Output of a DFT surrogate for possibly hypothetical materials (not first-principles results)

Formula	Space group	Case	Theory	Remark	Result
Ba2MgSbN	P21/m	-	ML-r²SCAN+rVV10	-	E(VB) − E(VB−1) 0.258 eV
Dy2Tc2O7	Fd-3m	-	ML-r²SCAN	-	bulk modulus divided by modulus of rigidity 1.99
ZrHfMoO6	P42nm	-	ML-HSE	-	refractive index n 2.24
SmCa3Fe4O12	Im-3	-	ML-r²SCAN+U	-	E_ZPE 59.5 meV/atom
PtGe2(101) covered by Ti2O3(01-12)	-	-	ML-r²SCAN+rVV10	-	contact potential difference (CPD) -1.64 eV
AgNi2(PO4)2	P1	-	ML-r²SCAN	-	minimum plasma energy ħω_p 0.22 eV
K3ReClF6	P4/mbm	-	ML-r²SCAN shifted to the HSE06 gap	-	refractive index for 589 nm light polarised normal to the c axis 1.53
SrGe2S5	Pnma	S(i)	ML-DD-RSH-CAM	further charges may be stable	donor level (+1/0) below Ec 2.60 eV
MgMnZn6	Pmm2	-	ML-r²SCAN	-	C_abs/V of a small sphere in water (700–1350 nm) 3.32 μm²/μm³
W3MnC4	Pmm2	-	ML-r²SCAN	-	energy advantage of parallel spin alignment over the best alternative arrangement -18 meV per magnetic atom
Hf7Nb6Al6Cu6Ni9	P21/c	-	ML-r²SCAN	-	R at λ = 633 nm 56.2 %
Sc6Ge2PTe3	C2/m	-	ML-r²SCAN+rVV10	-	predicted Eg (with SOC) 0.00 eV
BaSbTe3	P212121	Te(i)	ML-HSE	further charges may be stable	donor level (+1/0) below Ec 0.48 eV
Cu3CrRh4O9	P-6m2	-	ML-r²SCAN+U	-	predicted minimum vertical gap between the valence and conduction bands 0.73 eV
Fe18Ge7Si2	R3m	-	ML-r²SCAN	-	elastic modulus 157 GPa
Zr2RuAs	Amm2	-	ML-r²SCAN	-	C_abs/V of a small sphere in water (700–1350 nm) 4.23 μm²/μm³